At the ML-r²SCAN level, tetragonal InZnPd6 (space group P4/mmm) shows a small-sphere absorption in water over the 700–1350 nm range of 5.35 μm²/μm³.

According to ML-r²SCAN, rhombohedral InMg3Ca2 (space group R-3m) has a small-sphere absorption in water over the 700–1350 nm range of 3.52 μm²/μm³.

According to ML-r²SCAN, tetragonal Pd6As (space group P4/mmm) has a small-sphere absorption in water over the 700–1350 nm range of 4.61 μm²/μm³.

According to ML-r²SCAN, tetragonal Ag2Pd9Sm (space group P4/mmm) has a small-sphere absorption in water over the 700–1350 nm range of 5.10 μm²/μm³.